Surrogate-model predictions

P63/mmc AuSn(10-11) on Fm-3m LaH2(110) | ML-estimated r2SCAN+rVV10 | work of separation per unit area: 1.9 J m⁻²
orthorhombic ScGe(001)/orthorhombic CsCuO(110) junction | ML-estimated r2SCAN+rVV10 (remark: this method failed a lab check: work of separation) | work of separation per unit area: 0.5 J m⁻²
trigonal TiSe$_2$(0001)/fcc Pt(110) junction | ML-estimated r2SCAN+rVV10 | work of separation per unit area: 1.6 J m⁻²
hexagonal NdGa$_2$(0001)/trigonal La$_2$O$_2$S(0001) junction | ML-estimated r2SCAN+rVV10 (remark: this method failed a lab check: work of separation) | work of separation per unit area: 1.8 J m⁻²
Al(001) on Ti2N(111) (anti-rutile structure) | ML-estimated r2SCAN+rVV10 (remark: this method has passed no lab check, and failed one on pairs that react) | interface separation energy: 2.8 J m⁻²
trigonal HfTe$_2$(0001)/cubic BAs(110) junction | ML-estimated r2SCAN+rVV10 (remark: this method failed a lab check: work of separation) | work of separation per unit area: 0.3 J m⁻²
rhombohedral LiRhO$_2$(0001)/hexagonal perovskite Ba$_5$Ta$_4$O$_{15}$(0001) junction | ML-estimated r2SCAN+rVV10 | work of separation per unit area: 2.1 J m⁻²
Td-TaIrTe$_4$(001)/A15 Nb$_3$Te(111) junction | ML-estimated r2SCAN+rVV10 | work of separation per unit area: 1.7 J m⁻²
cubic Ag$_2$O(110)/trigonal La$_2$O$_2$S(01$\bar{1}$1) junction | ML-estimated r2SCAN+rVV10 | work of separation per unit area: 1.4 J m⁻²
tetragonal Ba$_2$CaWO$_6$(110)/orthorhombic SrHfO$_3$(101) junction | ML-estimated r2SCAN+rVV10 | work of separation per unit area: 2.7 J m⁻²
monoclinic Te$_2$O$_5$(001)/cubic KMgF$_3$(100) junction | ML-estimated r2SCAN+rVV10 | work of separation per unit area: 0.4 J m⁻²
Imm2 Cu2SnTe3(010) on Fm-3m K2Pt(110) | ML-estimated r2SCAN+rVV10 (remark: this method failed a lab check: work of separation) | work of separation per unit area: 0.9 J m⁻²